Estimates, from a fitted model

For each compound: ML-estimated Debye temperature [K]; ML-estimated enthalpy of formation ΔH_f [eV/atom]; ML-estimated thermal conductivity [W/(m K)]
BaPrFe2P3, 331 -1.02 2.39
Ru2Ge, 360 -0.12 7.3
BaCoSi3, 401 -0.42 17.3
OsB1.88Al0.12, 545 -0.28 30.6
HfDy1.4Pd0.6Sn, 231 -0.75 5.9
PrWO4F, 322 -3.09 1.88
Li0.95FeAsIr0.05, 302 -0.48 4.87
PrN2Ge2, 384 -0.73 5.9